{"compound": "interface of In0.5Ga0.5As0.9375Sb0.0625 with In0.25Ga0.75As0.5625Sb0.4375 grown on InP(001)", "method": "ML-HSE06 with spin–orbit coupling", "remark": "this method failed a lab check", "hole barrier from the first layer into the second [eV]": -0.34}
{"compound": "interface of In0.1875Al0.0625Ga0.75As with AlAs1−xSbx (x = 0.125) grown on Al0.5Ga0.5As(001)", "method": "ML-HSE06 with spin–orbit coupling", "remark": "this method failed a lab check", "hole barrier from the first layer into the second [eV]": 0.32}
{"compound": "interface of Hg0.125Zn0.875S0.6875Te0.3125 with In0.375Ga0.625As0.75P0.25 grown on GaAs(001)", "method": "ML-HSE06 with spin–orbit coupling", "remark": "this method failed a lab check", "hole barrier from the first layer into the second [eV]": -0.45}
{"compound": "interface of ZnO with In0.25Al0.4375Ga0.3125N grown on GaN(10−10)", "method": "ML-HSE06 with spin–orbit coupling", "remark": "this method failed a lab check", "hole barrier from the first layer into the second [eV]": 0.12}
{"compound": "interface of AlAs1−xSbx (x = 0.1875) with InxAl1−xAs (x = 0.375) grown on GaAs(001)", "method": "ML-HSE06 with spin–orbit coupling", "remark": "this method failed a lab check", "hole barrier from the first layer into the second [eV]": 0.03}
{"compound": "interface of Si1−xGex (x = 0.90625) with AlxGa1−xAs (x = 0.125) grown on Ge(110)", "method": "ML-HSE06 with spin–orbit coupling", "remark": "this method failed a lab check", "hole barrier from the first layer into the second [eV]": 0.62}
{"compound": "interface of AlAs with InxAl1−xP (x = 0.75) grown on GaP(001)", "method": "ML-HSE06 with spin–orbit coupling", "remark": "this method failed a lab check", "hole barrier from the first layer into the second [eV]": -0.02}
{"compound": "Hg0.375Mg0.625S/In0.1875Al0.8125As0.75Sb0.25 on InP(110)", "method": "ML-HSE06 with spin–orbit coupling", "remark": "this method failed a lab check", "hole barrier from the first layer into the second [eV]": -1.44}
{"compound": "interface of Hg0.5Zn0.375Mg0.125S with AlAs grown on AlP(001)", "method": "ML-HSE06 with spin–orbit coupling", "remark": "this method failed a lab check", "hole barrier from the first layer into the second [eV]": -0.73}
{"compound": "In0.3125Ga0.6875As0.75Sb0.25/AlAs0.5Sb0.5 on In0.5625Ga0.4375As(001)", "method": "ML-HSE06 with spin–orbit coupling", "remark": "this method failed a lab check", "hole barrier from the first layer into the second [eV]": 0.34}
{"compound": "interface of InAs1−xPx (x = 0.5) with Hg0.1875Cd0.0625Mg0.75Se grown on InP(001)", "method": "ML-HSE06 with spin–orbit coupling", "remark": "this method failed a lab check", "hole barrier from the first layer into the second [eV]": 1.06}
{"compound": "interface of AlxGa1−xAs (x = 0.125) with GaAs1−xSbx (x = 0.5625) grown on AlAs(001)", "method": "ML-HSE06 with spin–orbit coupling", "remark": "this method failed a lab check", "hole barrier from the first layer into the second [eV]": -0.77}
{"compound": "interface of Si1−xGex (x = 0.28125) with GaAs grown on Si0.75Ge0.25(001)", "method": "ML-HSE06 with spin–orbit coupling", "remark": "this method failed a lab check", "hole barrier from the first layer into the second [eV]": -0.21}
{"compound": "interface of HgxZn1−xS (x = 0.25) with CdxMg1−xS (x = 0.375) grown on GaAs(001)", "method": "ML-HSE06 with spin–orbit coupling", "remark": "this method failed a lab check", "hole barrier from the first layer into the second [eV]": 0.78}
{"compound": "interface of InP with GaP1−xSbx (x = 0.6875) grown on InAs(110)", "method": "ML-HSE06 with spin–orbit coupling", "remark": "this method failed a lab check", "hole barrier from the first layer into the second [eV]": -0.78}
{"compound": "interface of CdxMg1−xTe (x = 0.625) with CdTe grown on InAs0.1875Sb0.8125(001)", "method": "ML-HSE06 with spin–orbit coupling", "remark": "this method failed a lab check", "hole barrier from the first layer into the second [eV]": -0.26}